Rough figures, taken from calculations and perturbed at random

Within approximate HSE06, the F_{O}–N_{O} pair in HfO2 (No. 29) (remark: F_O–N_O(+5) may not be converged) is found to have a pair binding energy (F_{O}^+ + N_{O}^4+ ⇌ (F_{O}–N_{O})^5+, energy cost of separating the pair) of -0.18 eV.